We used a machine-learned model to estimate what the named method would give for every value below; these are not calculations or measurements. Some random noise has been added.

For the relaxed film-substrate work of separation of the Ni(111)/rutile-type RuO$_2$(110) junction incorporating 2.6 B atoms per square nanometre (remark: not checked against measurements), ML-estimated DFT-r2SCAN yields 1.95 J/m2.
Note on substitutional Br neighboring substitutional Bi ($\mathrm{Br_{Ge}}$–$\mathrm{Bi_{Ge}}$) in diamond-cubic germanium (Fd-3m): binding energy of the complex (neutral defects, energy released on pairing) with ML-estimated DFT-HSE06 is about 1.3 eV.
ML-estimated DFT-r2SCAN work of adhesion (energy per area to part the interface into relaxed surfaces, leaving the impurity where the energy is lower) for the In(101)-on-C40-type NbSi$_2$(0001) interface carrying 7.6e14 atoms/cm² of H (remark: not checked against measurements): 1.13 J/m2.
The ML-estimated DFT-r2SCAN value of the segregation energy (dopant energy at the best interface site minus that inside the semiconductor) for one Au atom in an interstitial position at the junction of Li (bcc) and SiGe(001) (remark: an idealized interface) is about -4.0 eV.
At the ML-estimated DFT-HSE06 level, the binding energy (neutral defects, positive = bound) for Cl_Si–B_i in diamond cubic Si (Fd-3m) is about 4.0 eV.
Checked the ML-estimated DFT-r2SCAN bulk-to-interface transfer energy (dopant energy at the best interface site minus that in the semiconductor) for one Te atom in place of a host Si atom at the buried interface of a-Ta$_{0.9}$Nb$_{0.1}$O$_{2.5}$-covered Si(001) (remark: an idealized interface; a learned potential made the glass) and got -1.4 eV.
Density functional theory with ML-estimated DFT-r2SCAN puts the segregation energy (energy change on moving the dopant from inside the semiconductor to its most stable interface site) for the TiNi$_2$Ga/Si(001) heterointerface hosting substitutional C on the Si site (remark: an idealized interface) at -0.5 eV.
When a vacancy of Ti next to Bi on Sr's site in tetragonal SrTiO3 (I4/mcm) is treated with ML-estimated DFT-HSE06, the binding energy (positive if they attract) (between neutral defects) is 4.0 eV.
For the Cr_i–H_Si center in zinc-blende Si0.5Ge0.5 (an ordered alloy), we find the ML-estimated DFT-HSE06 pairing energy (neutral defects, positive means attraction) to be 2.37 eV.
For the Ag(111)/TaN(001) (rock salt type) stack with O at an areal density of 11.3 nm^-2 between the layers (remark: not checked against measurements), ML-estimated DFT-r2SCAN gives the work of separation after relaxation as 0.54 J/m2.
ML-estimated DFT-HSE06 binding energy of the complex for neutral defects (positive means attraction) for the O-Hf pair (O_{F}–Hf_{i}) in CaF2 (calcium difluoride) (Fm-3m): 8.3 eV.
Entry for B-ended rhombohedral MoB2-type MoB$_2$(0001) covered first with 9.9 atoms/nm² of B and then with Na(110) (remark: this method has passed no lab check, and failed one on pairs that react): ML-estimated r2SCAN+rVV10 work of separation after relaxation = 1.9 J/m2.
With the ML-estimated DFT-r2SCAN functional, the interfacial work of separation (both surfaces relaxed, impurity retained by the one that binds it more strongly) for Au(111) deposited over 4.3 atoms/nm² of S on α-MoB-type MoB(112) (remark: not checked against measurements) works out to 0.3 J/m2.
When the Ag(111)/delafossite-type PtCoO$_2$(01$\bar{1}$2) interface after the addition of B at 3/4 monolayer coverage (remark: this method has passed no lab check, and failed one on pairs that react) is treated with ML-estimated r2SCAN+rVV10, the relaxed separation work (lower of the values for leaving the impurity on the film or on the substrate) is 0.7 J/m2.
ML-estimated DFT-HSE06 incremental binding energy (separate cluster and interstitial minus the combined complex, all neutral) for interstitial Ru trapped by a vacancy decorated with four C on adjacent substitutional sites in diamond-cubic germanium (Fd-3m): about 3.0 eV.
The ML-estimated DFT-HSE06 data give the binding energy of the complex (neutral pair from neutral constituents, energy cost of separating the pair) for a pair made of a substitutional Re impurity and a substitutional Ru impurity in Si-I as 1.1 eV.
